Surrogate-model predictions

crystal, method, interfacial work of separation [J/m2]
Al (111)/LaPb3 (111) stack, ML-predicted r²SCAN+rVV10, 1.27
Pm-3m PrB6(111) on Cmcm ScGe(001), ML-predicted r²SCAN+rVV10, 1.68